A fitted model's guesses for possibly hypothetical materials

compound  theory  remark  work of interfacial separation [J/m²]
tetragonal Y$_{2}$BiO$_{2}$(103) on top of tetragonal AgGaTe$_{2}$(110)  ML-r²SCAN+rVV10  this method failed a lab check  0.71
orthorhombic Ca$_{2}$GeO$_{4}$(101) on top of tetragonal ZnIn$_{2}$Te$_{4}$(001), coincidence cell 2  ML-r²SCAN+rVV10  this method failed a lab check  1.05